Machine-learning estimates, not calculations

## Fm-3m ErSb(100) on I41/amd Mo2N(001)
surrogate r2SCAN+rVV10 results
ideal work of separation (W$_{sep}$): 2.72 J/m2

## P4/nmm BaHfN2(001) on Fm-3m MgO(100)
surrogate r2SCAN+rVV10 results
ideal work of separation (W$_{sep}$): 0.76 J/m2